compound, space group, system, theory, remark, result
CaMg2/6H-SiC (000-1), -, -, ML-r2SCAN with HSE06 band edges, this method failed a lab check, Schottky barrier to the conduction band 1.86 eV
BiSb3O9, P21/m, Ge on Sb's site, ML-HSE06, further charges may be stable, acceptor level (0/-) above E_v 0.76 eV